Estimates, from a fitted model

For each compound: ML-estimated band-gap energy [electron volts]; ML-estimated linear thermal expansion coefficient [×10⁻⁶ K⁻¹]; ML-estimated bulk modulus B [gigapascals]; ML-estimated Debye temperature [K]
LiSb2.94Bi0.06PbS6 is 1.48 17.4 31.2 204
Cu2ZnSn0.06Si0.94S4 is 2.78 9.2 91 355
KSr0.06Ba0.94B5O9 is 4.11 18.4 37.2 382
Sn3W2O9 is 2.44 13.8 36.1 252
In0.2Ga0.8NO0.05 (P63mc) is 2.63 4.5 175 546
BeCu2GeTe4 is 0.86 9.6 57 253
HYS3O8 (R-3, rhombohedral) is 5.64 20.5 23.6 283
F2 is 6.13 44.1 4.01 157
La3CuGe0.5Si0.5Se7 is 2.00 11.3 60 236
Si0.95Ge0.05O2 is 8.18 11.8 43.5 568
In0.78Al0.22P is 1.94 4.8 74 332
Rb0.98K0.02ScO2 is 5.18 12.7 101 467
MoS0.62Te1.38 is 1.10 9.4 47.4 231
InSb0.11As0.89 is 0.29 4.8 58 239
V1.95P0.05O5 is 2.19 15.6 73 454
Na2PdS2 is 1.45 26.6 41.2 266
Cs2Sn2Hg3S8 is 2.60 19.0 20.0 147
Ge0.03Mn0.97Se0.97O0.03 is 2.73 7.8 49.6 225
SrAgSbS4 (Pna2_1, orthorhombic) is 2.00 14.9 33.4 216
CsBiY2O6 is 2.77 10.1 108 353
CaF1.99I0.01 is 11.00 19.8 83 503
AlGe6Te10 is 0.81 15.2 28.0 169
BaYAgS3 is 2.61 13.9 55 263
ZnGa2S3.92Te0.08 is 3.45 8.2 54 329